Rough figures, taken from calculations and perturbed at random

## ferroelectric orthorhombic HfO2, F_O substitutional defect as a nearest neighbour of an extra O atom between lattice sites
approximate HSE06 results
remark: the host may rearrange around F_O–O_i(-3)
binding energy evaluated at the conduction band's bottom: 0.69 eV